Predictions of a model fitted to DFT for possibly hypothetical materials (not first-principles results):

Q: What does ML-r2SCAN meta-GGA give for Tc solute in Ni at 600 K?
A: The grain-boundary segregation free energy ΔG_seg is -0.22 eV.

Task: estimate the ML-HSE06 hybrid DFT result for Co substituting for Cu in CuAl3P2Se2 in P-4m2, #115 (remark: further charges may be stable).
Answer: (1+/0) donor level above the valence band 1.07 eV

Q: What does ML-r2SCAN meta-GGA give for O in dilute solid solution in fcc Ag?
A: The E_sol relative to the pure solute element is 0.31 eV.

Task: estimate the ML-r²SCAN with HSE06 band edges result for the ZnO(10-10)/Y5Si3 interface (remark: this method failed a lab check).
Answer: n-type SBH -0.25 eV